# Predictions of a model fitted to DFT (not calculations)

Ba3MgTe4 [Pmn21] / ML-r2SCAN+rVV10 / distance to the next valence band 0.01 eV
AgSrYCl6 [P-31c, no. 163] / ML-r2SCAN+rVV10 / distance to the next valence band 0.00 eV
ScO2 [P21/m] / ML-r2SCAN+rVV10 / distance to the next valence band 0.05 eV
CsNaZn2O3 [P42/mnm, no. 136] / ML-r²SCAN / distance to the next valence band 0.00 eV
Sr3SnS5 [I4/mcm, no. 140] / ML-r²SCAN / distance to the next valence band 0.09 eV
CuZn2AlSe4 [I-42m, no. 121] / ML-r²SCAN / distance to the next valence band 0.00 eV
B12H12Cl2N2Zn [P21/m, no. 11] / ML-r2SCAN+rVV10 / distance to the next valence band 0.00 eV
Cs2Tl3NpO6 [P212121, no. 19] / ML-r²SCAN / distance to the next valence band 0.16 eV
S24H20N4O4 [P-1] / ML-r2SCAN+rVV10 / distance to the next valence band 0.02 eV
Cs2LiPO4 [Cmc21] / ML-r²SCAN / distance to the next valence band 0.00 eV
Nb4Ru5Bi5 [I-4] / ML-r²SCAN / distance to the next valence band 0.01 eV
CeZn2F8 [I-42m, no. 121] / ML-r²SCAN / distance to the next valence band 0.09 eV
RaVAsO6 [P-1, no. 2] / ML-r²SCAN / distance to the next valence band 0.17 eV
Li2AgSb [F-43m, no. 216] / ML-r²SCAN / distance to the next valence band 0.00 eV
C16H8Pb2N2 [Cc, no. 9] / ML-r2SCAN+rVV10 / distance to the next valence band 0.00 eV
(H3O)CuF3 [Pnma, no. 62] / ML-r2SCAN+rVV10 / distance to the next valence band 0.00 eV